Estimated by a model fitted to DFT

cubic TiRe(100)/tetragonal Ta2Si(101) junction | ML-estimated r2SCAN+rVV10 | work per unit area to separate the interface into two free surfaces: 5.9 J m⁻²
cubic Na2Se(110)/cubic Cu3TaS4(110) junction | ML-estimated r2SCAN+rVV10 | work per unit area to separate the interface into two free surfaces: 0.7 J m⁻²
cubic CaF2(110)/orthorhombic Ca3GeO(121) junction | ML-estimated r2SCAN+rVV10 | work per unit area to separate the interface into two free surfaces: 1.4 J m⁻²
I4/mmm Pa(110) on Pm-3m Cu3Au(111) | ML-estimated r2SCAN+rVV10 | work per unit area to separate the interface into two free surfaces: 3.3 J m⁻²